Estimated by a model fitted to DFT

cubic BeS (110) covered by antifluorite Rh2P (111) | estimated r2SCAN+rVV10 (remark: this method failed a lab check: work of separation) | work of separation: 0.9 J/m²
6H SiC(0001)A on P-3m1 Li2CeN2(0001) | estimated r2SCAN+rVV10 | work of separation: 2.2 J/m²
R-3m KErTe2(0001) on R-3m RbHoS2(11-20) | estimated r2SCAN+rVV10 | work of separation: 0.4 J/m²
P21/c As2Se3(010) on Pm-3m BaZrO3(110) | estimated r2SCAN+rVV10 | work of separation: 0.6 J/m²
TiN (001) on Sc-terminated ScB2 (11−21) | estimated r2SCAN+rVV10 (remark: this method has passed no lab check, and failed one on pairs that react) | work of separation: 1.4 J/m²
bcc Li (110) covered by tetragonal Mn2Au (110) | estimated r2SCAN+rVV10 | work of separation: 1.9 J/m²
Pm-3n Nb3Sn(100) on R-3 SbI3(0001) | estimated r2SCAN+rVV10 (remark: this method failed a lab check: work of separation) | work of separation: 1.5 J/m²
CuZn (110) on baddeleyite-type HfO2 (001) | estimated r2SCAN+rVV10 (remark: this method failed a lab check: a work of adhesion's change between two substrates) | work of separation: 0.9 J/m²